At the ML-r2SCAN+rVV10 level, Pb(001) on top of TaN(10−11) (ε-TaN structure) (remark: this method failed a lab check) shows a contact angle of 1 degrees. According to ML-r2SCAN, La3Y4Ga3 (P4/m) has a magnetic moment of 0.04 μB per atom. At the ML-r2SCAN+rVV10 level, BaCaHgP2 (Cmc21) shows a vibrational free energy (200 K) of -1 meV/atom. At the ML-r2SCAN+U level, SnCeF6 (P-1) shows a mean field temperature of 5 K. According to ML-r2SCAN+rVV10, CaIn4SnTe8 (R3m) has a density of 5.6 g/cm³. According to ML-r2SCAN shifted to the HSE06 gap, LiB12Sn2 (C2/c) has a birefringence at 589 nm of 0.13. At the ML-r2SCAN+U and HSE06 level, Mg2Mn10Be3O19 (P-4m2) shows a largest thickness coupling k2 of 0.1 %. According to ML-r2SCAN, Ag2Ga2SeS3 (C2) has a distance to the next valence band of 0.19 eV.